Calculated results with some random noise added

corundum (Al2O3), carbon at an oxygen site next to magnesium in place of one aluminum atom by approximate HSE06 => location of ε(+1/0) above the valence band edge 3.2 eV